ML-DFT (r2SCAN) gives O4WHf (Cmmm) a formation energy of -2.8 eV atom⁻¹. ML-DFT (r2SCAN) gives CrMn3NaSe5 (Ama2) a m_h* of 1.7 mₑ. ML-r2SCAN+U, with HSE06's ε∞ predicts that GaNiTeO6 (Pc) has an ε_s of 13. ML-r2SCAN+rVV10 predicts that the (110) face of CaMg2F6 (P1) has an ionisation energy of 8.7 eV. ML-DFT (r2SCAN) gives Ta and Cu on each other's sites in Cu3TaO4 (I-4) (charge: 0) an E_f (close antisite pair) of 4.0 eV. ML-r2SCAN+rVV10 gives amorphous Al87Ge13 oxide (remark: a learned potential made the glass) a mass per unit volume of 3.5 g/cm³. ML-r2SCAN+rVV10 predicts that the Pt3Sn (111)–1L SnS interface has an unrelaxed work of adhesion of 1.7 J m⁻². ML-DFT (r2SCAN) gives Co2Te20Pd4Pt5 (P-31m) a mean linear CTE at 300 K of 11 ppm/°C. ML-r2SCAN with HSE06 band edges predicts that AuSn on O-terminated diamond(001) (remark: this method failed a lab check) has an electron Schottky barrier of 3.1 eV. ML-hybrid DFT (HSE06) gives Si2Ge3Mo5O25 (Pm) an ε_∞ of 3.6. ML-r2SCAN+rVV10 with HSE06 band edges gives monolayer SnS on Mg(0001) (remark: this method failed a lab check) an electron Schottky barrier of 0.7 eV. an ML model of a dielectric-dependent hybrid + spin-orbit coupling predicts that La0.5Y0.5Sc0.25In0.75O3/KTaO3 on La0.5Bi0.5In0.5Y0.5O3(001) (remark: this method failed a lab check) has a valence-band offset (first layer minus the second layer) of -0.1 eV. ML-r2SCAN and r2SCAN+rVV10 gives Al2In4S9 (Cmc2_1) an ε_s of 12. ML-r2SCAN+rVV10 with HSE06 band edges gives Cs_Se in DyCsSeS (R3m) (remark: further charges may be stable; 4f levels left out) a (1+/0) defect level above the top of the valence band of 2.3 eV. ML-hybrid DFT (HSE06) gives RaMgC2O6 (C2/c) a predicted band-gap energy of 6.4 eV. ML-r2SCAN+rVV10 predicts that Al2BaSb2 (R-3m) has a formation energy of -0.6 eV atom⁻¹. ML-r2SCAN with HSE06 band edges gives OsO2 on top of Si (111), with interfacial Ir (remark: this method failed a lab check) an electron Schottky barrier of 0.5 eV. ML-HSE06 + spin-orbit coupling gives Mg0.1875Zn0.8125O/InSb on GaN(10−10) (remark: this method failed a lab check) a valence-band offset (first layer minus the second layer) of -2.3 eV. ML-r2SCAN+rVV10 gives WHf2O7 (P-1) (remark: without LO-TO splitting) a top zone-centre optical mode of 926 cm⁻¹. ML-DFT (r2SCAN) gives Sn3Hf on amorphous HfO2 (remark: a learned potential made the glass) an unrelaxed W_sep of 1.1 J m⁻². ML-DFT (r2SCAN) predicts that an Ir3Au/Al2O3 gate stack (remark: a learned potential made the glass) has an unrelaxed W_sep of 0.9 J m⁻². ML-GW (G0W0@r2SCAN) predicts that disilver tungstate (Ag2WO4) (Pnnm) has a predicted band-gap energy of 2.9 eV. ML-DD-RSH-CAM predicts that Y_V in zinc pyrovanadate (Zn2V2O7) (Fd-3m) (remark: further charges may be stable) has an acceptor ionization energy (0/1−) of 1.0 eV. ML-r2SCAN+rVV10 gives hexagonal YB2 (10-11)/tetragonal ZrSiSe (001) (remark: this method failed a lab check) an interfacial work of separation of 1.1 J m⁻². ML-r2SCAN with HSE06 band edges gives V_Ag in Sc4Ag3NaS8 (R-3m) (in the growth that favours it most) (remark: further charges may be stable) a defect formation energy at mid-gap of -0.4 eV. an ML model of a dielectric-dependent hybrid + spin-orbit coupling gives the interface of β-Al1.5In0.25Ga0.25O3 with β-AlGaO3 on a (−201) β-Al0.75In0.25GaO3 substrate (remark: this method failed a lab check) a valence-band offset (first layer minus the second layer) of 0.0 eV. ML-HSE06+D3 gives C2As2Cl2 (R-3m) a predicted band-gap energy of 1.8 eV. ML-DFT (r2SCAN) gives Tl2Co (P6_3/mmc) a plasma frequency of 3.2 eV. ML-DFT (r2SCAN) gives Au2K7CsO (Pm) a formation energy of -0.4 eV atom⁻¹. ML-r2SCAN+rVV10 with HSE06 band edges gives the Co (0001)–1L WSSe (Se side down) interface (remark: this method failed a lab check) an electron Schottky barrier of 0.9 eV. ML-DFT (r2SCAN) gives amorphous Si-Y-Al-O (cation ratio Si:Y:Al = 40:34:26) (remark: a learned potential made the glass) a predicted E_g including tail states of 4.6 eV. ML-DFT (r2SCAN) gives Cu2Ir2La3Si4 (Immm) a plasma frequency of 3.2 eV.